Estimated by a model fitted to DFT

- Li(110) on TaSi2(11−21) (C40 structure): ML-r²SCAN+rVV10 (remark: this method has passed no lab check, and failed one on pairs that react) work of separation (WoS) 2.18 J/m^2
- cubic DyH2(111)/hexagonal K3Bi(0001) stack: ML-r²SCAN+rVV10 (remark: this method failed a lab check: work of separation) work of interfacial separation 0.51 J/m^2
- cubic Fe3Al(100)/rhombohedral TlErS2(0001) stack: ML-r²SCAN+rVV10 (remark: this method failed a lab check: work of separation) work of interfacial separation 0.85 J/m^2
- cubic ZrW2(110)/tetragonal NiSi3P4(102) stack: ML-r²SCAN+rVV10 (remark: this method failed a lab check: work of separation) work of interfacial separation 4.11 J/m^2
- monoclinic NbAs2(001)/cubic TlBr(110) stack: ML-r²SCAN+rVV10 (remark: this method failed a lab check: work of separation) work of interfacial separation 1.07 J/m^2
- I4/mmm SrGa4(103) on P6/mmm SrAg5(10-10): ML-r²SCAN+rVV10 work of interfacial separation 1.46 J/m^2
- Ca(111)/BaF2(111) stack: ML-r²SCAN+rVV10 (remark: this method failed a lab check: a work of adhesion's change between two substrates) work of separation (WoS) 0.5 J/m^2
- cubic YPt3(100)/hexagonal InGaO3(11-20) stack: ML-r²SCAN+rVV10 (remark: this method failed a lab check: work of separation) work of interfacial separation 3.21 J/m^2
- Cmcm BaPd(111) on Fm-3m Pt(111): ML-r²SCAN+rVV10 work of interfacial separation 2.81 J/m^2
- Ag(001)/B-terminated ScB2(11−21) stack: ML-r²SCAN+rVV10 (remark: this method has passed no lab check, and failed one on pairs that react) work of separation (WoS) 2.22 J/m^2
- Au(111)/Ta-terminated Ta2B(001) stack: ML-r²SCAN+rVV10 (remark: this method has passed no lab check, and failed one on pairs that react) work of separation (WoS) 4.06 J/m^2
- rhombohedral Sr3V2O8(0001)/trigonal ZrS2(0001) stack: ML-r²SCAN+rVV10 work of interfacial separation 0.31 J/m^2
- cubic PtP2(110)/orthorhombic CaZrO3(001) stack: ML-r²SCAN+rVV10 work of interfacial separation 1.38 J/m^2
- rhombohedral SrUO4(01-12)/trigonal CaI2(0001) stack: ML-r²SCAN+rVV10 work of interfacial separation 0.23 J/m^2
- Pm-3n Nb3Pt(100) on P-3m1 La2O3(01-11): ML-r²SCAN+rVV10 (remark: this method failed a lab check: work of separation) work of interfacial separation 1.72 J/m^2
- trigonal BaZnO2(0001)/cubic CdS(110) stack: ML-r²SCAN+rVV10 work of interfacial separation 0.85 J/m^2
- orthorhombic Rb2PtS2(011)/rhombohedral NaLuS2(10-14) stack: ML-r²SCAN+rVV10 work of interfacial separation 0.38 J/m^2
- hexagonal MoP(10-10)/W(100) (Pm-3n) stack: ML-r²SCAN+rVV10 work of interfacial separation 4.77 J/m^2
- tetragonal Pd4S(100)/orthorhombic Bi2SiO5(100) stack: ML-r²SCAN+rVV10 (remark: this method failed a lab check: work of separation) work of interfacial separation 1.68 J/m^2
- tetragonal CoSn2(110)/cubic ScSe(100) stack: ML-r²SCAN+rVV10 work of interfacial separation 1.22 J/m^2
- cubic Mg2GeO4(110)/cubic BeTe(110) stack: ML-r²SCAN+rVV10 work of interfacial separation 2.13 J/m^2
- Cmcm ScGe(010) on Fm-3m SnTe(110): ML-r²SCAN+rVV10 (remark: this method failed a lab check: work of separation) work of interfacial separation 1.11 J/m^2
- orthorhombic Cu3Al(100)/cubic Th(111) stack: ML-r²SCAN+rVV10 work of interfacial separation 2.81 J/m^2
- cubic V3Ge(111)/trigonal PtSe2(0001) stack: ML-r²SCAN+rVV10 work of interfacial separation 2.62 J/m^2